Rough figures, taken from calculations and perturbed at random.

In this work, the energy of segregation to the interface from within AlN for the AlN/GaN(0001) heterostructure with an interfacial N atom replaced by As (2.85 × 10¹⁴ atoms per square centimeter) at the approximate r²SCAN level is about -1.57 eV.
For a system consisting of interstitial F at the Al0.25Ga0.75N/GaN(0001) interface (2.85 × 10¹⁴ atoms per square centimeter), the approximate r²SCAN energy of segregation to the interface from within Al0.25Ga0.75N is about 0.0 eV.
Approximate HSE | the sulfur–sulfur complex (S_{P}–S_{P}) in zinc-blende GaP (F-43m) | pairing energy (Fermi level at the valence band maximum, > 0 is attractive) | -0.76 eV
Note on the Si/Si0.75Ge0.25(001) heterostructure with As replacing an interfacial Ge or Si atom (1.66 × 10¹⁴ atoms per square centimeter) (remark: the alloy is an ordered stand-in): energy with respect to the main interfacial site when replacing Si in the first atomic layer of silicon with approximate r²SCAN is about 0.05 eV.
When the carbon–vacancy pair moving on the nitrogen sublattice in rock-salt ZrN is treated with approximate r²SCAN, the E_mig for 3D diffusion is about 4.67 eV.
Within the approximate r²SCAN approximation, the minimum segregation energy for Zn in the Rh matrix (T = 450 K) takes the value about -0.31 eV.
Based on approximate HSE06 with spin–orbit coupling, the conduction band step from the first layer to the second layer for InAs/In0.625Ga0.375As0.5Sb0.5 on GaSb(001) is estimated at about 0.33 eV.
